Surrogate-model predictions

ML-predicted DFT-HSE06 gives the Ge–F complex (Ge_Mg–F_i) in MgO (Fm-3m) a pairing energy (Ge_Mg⁰ + F_i⁻ -> (Ge_Mg–F_i)⁻, energy released on pairing) of 0.4 eV.
ML-DFT-HSE06 predicts that Br on O's site next to N on O's site in cubic Sc2O3 (Ia-3) has a pairing energy (Br_O⁺ + N_O²⁺ -> (Br_O–N_O)³⁺, energy released on pairing) of 0.13 eV.
ML-predicted DFT-HSE06 predicts that the Li–C complex (Li_Si–C_i) in diamond cubic Si has a pairing energy (Li_Si⁰ + C_i⁺ -> (Li_Si–C_i)⁺, energy released on pairing) of 2.36 eV.
ML-estimated DFT-HSE06 predicts that the N–Te complex (N_As–Te_As) in CuAu-type InGaAs2 (ordered alloy phase) has a pairing energy (N_As⁰ + Te_As⁺ -> (N_As–Te_As)⁺, energy released on pairing) of 0.1 eV.
ML-estimated DFT-HSE06 gives Te on O's site next to interstitial F in HfZrO4 (Pc) (an ordered alloy) a pairing energy (Te_O⁴⁺ + F_i⁻ -> (Te_O–F_i)³⁺, energy released on pairing) of 1.93 eV.
estimated DFT-HSE06 predicts that a N monovacancy adjacent to a vanadium interstitial in wurtzite AlN has a pairing energy (V_N⁺ + vanadium_i⁺ -> (V_N–vanadium_i)²⁺, energy released on pairing) of 0.92 eV.
ML-predicted DFT-HSE06 gives Cl on C's site next to N on C's site in C (Fd-3m) a pairing energy (neutral defects, energy released on pairing) of 3.9 eV.
ML-DFT-HSE06 gives C on Ga's site next to P on O's site in β-Ga2O3 (C2/m) a pairing energy (C_Ga⁺ + P_O³⁺ -> (C_Ga–P_O)⁴⁺, energy released on pairing) of 1.58 eV.
estimated DFT-HSE06 predicts that the Fe–Ti complex (Fe_Ge–Ti_Ge) in rutile GeO2 (P42/mnm) has a pairing energy (neutral defects, energy released on pairing) of 0.17 eV.
estimated DFT-HSE06 predicts that the Nb–C complex (Nb_Zr–C_i) in zircon (ZrSiO4) has a pairing energy (Nb_Zr⁰ + C_i⁻ -> (Nb_Zr–C_i)⁻, energy released on pairing) of 1.34 eV.
estimated DFT-HSE06 predicts that the Y–H complex (Y_Al–H_i) in α-Al2O3 (R-3c) has a pairing energy (Fermi level at the valence band maximum, energy released on pairing) of -0.09 eV.
ML-estimated DFT-HSE06 gives the N–N complex (N_O–N_O) in ferroelectric orthorhombic HfO2 a pairing energy (N_O⁰ + N_O⁺ -> (N_O–N_O)⁺, energy released on pairing) of 2.31 eV.
surrogate DFT-HSE06 predicts that the Ca–F complex (Ca_Si–F_i) in α-quartz SiO2 has a pairing energy (Ca_Si⁻ + F_i⁻ -> (Ca_Si–F_i)²⁻, energy released on pairing) of 0.59 eV.
ML-DFT-HSE06 predicts that the Ge–Ni complex (Ge_La–Ni_La) in hexagonal La2O3 has a pairing energy (Ge_La⁻ + Ni_La³⁻ -> (Ge_La–Ni_La)⁴⁻, energy released on pairing) of 0.39 eV.
ML-estimated DFT-HSE06 predicts that the Ga–Se complex (Ga_Si–Se_C) in 4H-SiC has a pairing energy (Fermi level at the valence band maximum, energy released on pairing) of 1.15 eV.
ML-predicted DFT-HSE06 gives the Mn–O complex (Mn_Zr–O_i) in m-ZrO2 a pairing energy (Mn_Zr⁺ + O_i⁺ -> (Mn_Zr–O_i)²⁺, energy released on pairing) of 0.38 eV.
ML-predicted DFT-HSE06 predicts that the Ga–Si complex (Ga_Ti–Si_Ti) in rutile (TiO2) has a pairing energy (Ga_Ti⁻ + Si_Ti⁰ -> (Ga_Ti–Si_Ti)⁻, energy released on pairing) of 0.08 eV.
estimated DFT-HSE06 predicts that the Ta–Zn complex (Ta_Ga–Zn_Ga) in zinc blende GaAs has a pairing energy (Ta_Ga²⁺ + Zn_Ga⁻ -> (Ta_Ga–Zn_Ga)⁺, energy released on pairing) of 0.57 eV.
ML-predicted DFT-HSE06 gives the Sc–vacancy complex (Sc_Cu–V_O) in Cu2O (Pn-3m) a pairing energy (Fermi level in the middle of the gap, energy released on pairing) of 0.13 eV.
ML-predicted DFT-HSE06 gives the Ge–In complex (Ge_W–In_W) in 2H-WS2 a pairing energy (Ge_W⁰ + In_W⁻ -> (Ge_W–In_W)⁻, energy released on pairing) of 0.04 eV.
ML-predicted DFT-HSE06 predicts that interstitial K next to interstitial vanadium (V, which isn't a vacancy) in diamond-cubic Ge (Fd-3m) has a pairing energy (K_i⁺ + vanadium_i⁰ + e⁻ -> (K_i–vanadium_i)⁰, energy released on pairing) of 0.41 eV.
surrogate DFT-HSE06 gives the S–Ni complex (S_O–Ni_i) in zircon-type HfSiO4 a pairing energy (Fermi level in the middle of the gap, energy released on pairing) of 0.63 eV.
estimated DFT-HSE06 gives the Si–Cr complex (Si_Sn–Cr_i) in α-SnO a pairing energy (neutral defects, energy released on pairing) of 0.43 eV.
surrogate DFT-HSE06 predicts that Ge on Al's site next to N on O's site in rhombohedral LaAlO3 (R-3c) has a pairing energy (Ge_Al⁺ + N_O³⁺ -> (Ge_Al–N_O)⁴⁺, energy released on pairing) of -0.48 eV.